Estimated by a model fitted to DFT

| crystal | functional | remark | work of separation [J m-2] |
|---|---|---|---|
| tetragonal NbRu (101)/hexagonal AuSn (10-10) | ML-estimated r²SCAN+rVV10 | - | 2.74 |
| Cu(001) on W2B(101) (CuAl2 structure) | ML-estimated r²SCAN+rVV10 | this method has passed no lab check, and failed one on pairs that react | 4.01 |
| hexagonal Y5Ge3 (10-10)/tetragonal Ba2Nb5O9 (001) | ML-estimated r²SCAN+rVV10 | - | 2.16 |
| anti-ThCr2Si2-type Gd2BiO2 (001)/cubic C (100) | ML-estimated r²SCAN+rVV10 | this method failed a lab check: work of separation | 3.8 |
| tetragonal MgSiAs2 (001)/tetragonal PbClF (001) | ML-estimated r²SCAN+rVV10 | - | 0.49 |
| Al3Sc (111)/Al-ended Ti3AlC2 (0001) interface | ML-estimated r²SCAN+rVV10 | this method has passed no lab check, and failed one on pairs that react | 2.39 |
| NaCl-type TbAs (100)/tetragonal AlGaAs2 (001) [zincblende (100)] | ML-estimated r²SCAN+rVV10 | this method failed a lab check: work of separation | 1.11 |
| Cmcm FeAl6(001) on P4/mmm NbRu(101) | ML-estimated r²SCAN+rVV10 | - | 3.73 |
| Fm-3m YB12(110) on I-42m Cu2HgGeS4(110) | ML-estimated r²SCAN+rVV10 | this method failed a lab check: work of separation | 1.91 |
| tetragonal Ga2Te5 (100)/cubic SrF2 (111) | ML-estimated r²SCAN+rVV10 | - | 0.21 |
| tetragonal FePt (001)/orthorhombic perovskite NaMgF3 (101) | ML-estimated r²SCAN+rVV10 | this method failed a lab check: work of separation | 0.91 |
| face-centered cubic Pd (100)/rhombohedral SrNiF6 (11-20) | ML-estimated r²SCAN+rVV10 | this method failed a lab check: work of separation | 1.37 |
| cubic MgAu (110)/tetragonal W2B (001) | ML-estimated r²SCAN+rVV10 | - | 3.29 |
| NaCl-type LiI (111)/orthorhombic BaZnF4 (110) | ML-estimated r²SCAN+rVV10 | - | 0.8 |
| body-centered cubic Mo (111)/orthorhombic Sc2Se3 (001) | ML-estimated r²SCAN+rVV10 | this method failed a lab check: work of separation | 1.92 |
| P63/mcm Zr5Si3(10-11) on Pm-3m ScAl3(110) | ML-estimated r²SCAN+rVV10 | - | 2.93 |
| orthorhombic Ti3B4 (001)/tetragonal Ta3B2 (110) | ML-estimated r²SCAN+rVV10 | - | 4.35 |
| P4/mmm MnIr(101) on P63/mmc Nb2GaC(0001) | ML-estimated r²SCAN+rVV10 | - | 5.02 |
| cubic SrHg (110)/palmierite-type Ba3V2O8 (01-12) | ML-estimated r²SCAN+rVV10 | this method failed a lab check: work of separation | 1.11 |
| Be (0001)/BeO (11−20) interface | ML-estimated r²SCAN+rVV10 | this method failed a lab check: a work of adhesion's change between two substrates | 0.57 |
| P42/mnm IrO2(100) on Im-3m K(100) | ML-estimated r²SCAN+rVV10 | - | 2.45 |
| Pbam Ru5Si3(010) on P4/mmm CoPt(100) | ML-estimated r²SCAN+rVV10 | - | 4.17 |
| Mn5Si3-type Ti5Si3 (0001)/trigonal AgScSe2 (10-10) | ML-estimated r²SCAN+rVV10 | this method failed a lab check: work of separation | 2.33 |
| cubic NdSe (100)/cubic perovskite RbGeI3 (100) | ML-estimated r²SCAN+rVV10 | this method failed a lab check: work of separation | 0.68 |
| corundum-type Cr2O3 (0001)/tetragonal LiOH (001) | ML-estimated r²SCAN+rVV10 | - | 0.97 |
| oP10-CrB4 (100)/trigonal TiTe2 (0001) | ML-estimated r²SCAN+rVV10 | - | 1.91 |
| face-centered cubic Pb (111)/cubic CsPbF3 (100) | ML-estimated r²SCAN+rVV10 | this method failed a lab check: work of separation | 0.35 |
| CrB-type TaB (111)/bct In (110) | ML-estimated r²SCAN+rVV10 | - | 2.4 |
| tetragonal Ir3Si (001)/monoclinic TaSb2 (10-1) | ML-estimated r²SCAN+rVV10 | - | 2.79 |
| R-3m LiPb(10-11) on I41/amd ThCl4(101) | ML-estimated r²SCAN+rVV10 | this method failed a lab check: work of separation | 0.58 |
| P63/mmc CuScO2(11-20) on Fd-3m C(100) | ML-estimated r²SCAN+rVV10 | - | 2.21 |
| cubic ZnGa2O4 (110)/orthorhombic Sc2Te3 (001) | ML-estimated r²SCAN+rVV10 | - | 1.19 |